LaRu₂/AlGaAs₂ (110) contact; ML-r2SCAN with HSE06 band edges (remark: this method failed a lab check); Schottky barrier Φn: 0.8 eV